Within ML-r2SCAN, GeP6Pb2N12 in P-4 is found to have a mean electron mass of 1.1 electron masses.

AlGa4Ru6Sn (100) in Immm was studied in ML-r2SCAN, where its work function equals 4.7 eV.